Calculated results with some random noise added

Crystal, Symmetry, System, Method, Remark, Result
monoclinic hafnium oxide, "P2₁/c, no. 14", O vacancy defect neighboring an O vacancy defect (Vac_O–Vac_O), approximate hybrid DFT (HSE06), -, transition level above valence band (+3/+2) 4.03 eV
sphalerite zinc telluride, -, P dopant on a Te site neighboring a Zn vacancy defect (P_Te–Vac_Zn), approximate hybrid DFT (HSE06), P_Te–v_Zn can rearrange into a lower defect, transition level above valence band (-2/-3) 1.66 eV
bixbyite indium oxide, "Ia-3, no. 206", Zn dopant on an In site neighboring F in an interstitial position (Zn_In–Fᵢ), approximate hybrid DFT (HSE06), Zn_In–F_i(+1) can rearrange into a lower defect; Zn_In–F_i(0) can rearrange into a lower defect; the host may rearrange around Zn_In–F_i(0); Zn_In–F_i can rearrange into a lower defect, transition level above valence band (+1/0) 0.06 eV
ordered Hf₀.₅Zr₀.₅O₂, "Pc, no. 7", "F dopant on an O site neighboring a Sr dopant on a Hf site (F_O–Sr_Hf), ordered alloy structure", approximate hybrid DFT (HSE06), the host may rearrange around F_O–Sr_Hf(+1), transition level above valence band (+1/-1) 0.93 eV
diamond cubic silicon, "Fd-3m, no. 227", Au at a substitutional site neighboring Fe in an interstitial position (Au_Si–Feᵢ), approximate hybrid DFT (HSE06), -, transition level above valence band (0/-1) 1.04 eV
diamond-cubic Ge, Fd-3m, vacancy of Ge next to interstitial O, approximate hybrid DFT (HSE06), -, transition level above valence band (-1/-2) 0.59 eV
wurtzite AlN, P63mc, As on N's site, approximate hybrid DFT (HSE06), As_N can rearrange into a lower defect, transition level above valence band (+1/0) 0.45 eV
disilicon dinitride oxide, "Cmc2₁, no. 36", B dopant on a Si site neighboring H in an interstitial position (B_Si–Hᵢ), approximate hybrid DFT (HSE06), B_Si–H_i(-2) is lower with its parts further apart, transition level above valence band (0/-2) 4.67 eV
zircon-type hafnium silicate, -, Al dopant on a Si site neighboring a Si-on-Hf antisite defect (Al_Si–Si_Hf), approximate hybrid DFT (HSE06), Al_Si–Si_Hf can rearrange into a lower defect, transition level above valence band (0/-1) 0.97 eV
monoclinic zirconia, -, Ta dopant on a Zr site neighboring an O vacancy defect (Ta_Zr–Vac_O), approximate hybrid DFT (HSE06), -, transition level above valence band (0/-1) 5.6 eV
ZrSiO4, I41/amd, N on O's site, approximate hybrid DFT (HSE06), the host may rearrange around N_O(+4), transition level above valence band (+4/+2) 0.95 eV
wurtzite GaN, P63mc, As on N's site next to As on N's site, approximate hybrid DFT (HSE06), -, transition level above valence band (+1/0) 0.73 eV
α-alumina, -, C dopant on an O site neighboring a Zr dopant on an Al site (C_O–Zr_Al), approximate hybrid DFT (HSE06), -, transition level above valence band (0/-1) 5.03 eV
hexagonal boron nitride, -, B-on-N antisite defect (B_N), approximate hybrid DFT (HSE06), -, transition level above valence band (-1/-2) 4.93 eV
beta-silicon nitride, "P6₃/m, no. 176", B dopant on a Si site (B_Si), approximate hybrid DFT (HSE06), -, transition level above valence band (0/-1) 0.76 eV
CuAu-I ordered In₀.₅Ga₀.₅As, "P-4m2, no. 115", "Be dopant on a Ga site neighboring an As vacancy defect (Be_Ga–Vac_As), ordered alloy structure", approximate hybrid DFT (HSE06), -, transition level above valence band (+2/0) 0.17 eV